# A fitted model's guesses

ML-r²SCAN predicts that Al$_{6}$Zn$_{3}$Cd$_{2}$Se$_{6}$S$_{8}$ in R3, #146 has a ν of 0.277.

ML-r²SCAN gives Pd2HgGeSeS3 in Cm a ν of 0.374.